crystal  symmetry  case  theory  remark  result
W3Ga gate on a-HfO2, interfacial oxygen 7 nm⁻²  -  -  ML-DFT-r2SCAN  a learned potential made the glass  unrelaxed work of separation 2.66 J/m²
single-layer tin disulfide contacted by cobalt disilicide (110)  -  -  ML-r2SCAN+rVV10  -  unrelaxed work of separation 4.08 J/m²
SiGe(110)–Ta2AlC interface  -  -  ML-DFT-r2SCAN  -  interface energy 0.65 J/m²
AlHTe  P63/m  -  ML-r2SCAN+rVV10  -  hole mass 1.16 m_e
BaNiO3  Pm-3m  (100) surface  ML-DFT-r2SCAN  -  work function 4.86 eV
a-Se-Te-As (16 at.% Te and 5 at.% As, balance Se)  -  -  ML-r2SCAN+rVV10  a learned potential made the glass  formation energy 0.09 eV/atom
orthorhombic Pb8Ir7GeO32  Fmm2  -  ML-DFT-HSE06  -  predicted band gap 0.00 eV
Fe3Ir gate on a-ZrO2, interfacial oxygen 2 nm⁻²  -  -  ML-DFT-r2SCAN  a learned potential made the glass  unrelaxed work of separation 2.63 J/m²
largely disordered AuTl gate on a-ZrO2, interfacial oxygen 7 nm⁻²  -  -  ML-DFT-r2SCAN  a learned potential made the glass  unrelaxed work of separation 2.50 J/m²
SiGe(110)–dinickel silicide interface  -  -  ML-r2SCAN with HSE06 band edges  this method failed a lab check  electron barrier 0.64 eV
interface of Al0.0625Ga0.9375As0.125Sb0.875 with aluminum arsenide, (001) orientation, at the in-plane lattice constant of InP0.8125Sb0.1875  -  -  ML-HSE06 + spin-orbit coupling  this method failed a lab check  electron barrier from the first layer into the second -0.15 eV
P63/mmc V2GaC(0001) on F-43m AlSb(110), fit 2  -  -  ML-r2SCAN+rVV10  this method failed a lab check  work of separation 2.79 J/m²
interface of Hg0.3125Zn0.6875Se0.875Te0.125 with Hg0.3125Zn0.375Cd0.3125Te, (001) orientation, at the in-plane lattice constant of AlSb  -  -  ML-HSE06 + spin-orbit coupling  this method failed a lab check  electron barrier from the first layer into the second 0.53 eV
tetragonal Ca3MnCo4  P4/mmm  -  ML-DFT-r2SCAN  -  plasma frequency 3.19 eV
orthorhombic W2O4(PO4)  P2_12_12_1  -  ML-DFT-r2SCAN  without LO-TO splitting  top optical phonon 1140 cm⁻¹
orthorhombic Ca3MgO4  Cmmm  Fe_Ca defect, at the chemical potential limit most favorable to the defect  ML-r2SCAN with HSE06 band edges  further charges may be stable  formation energy with Fermi level in mid gap 0.70 eV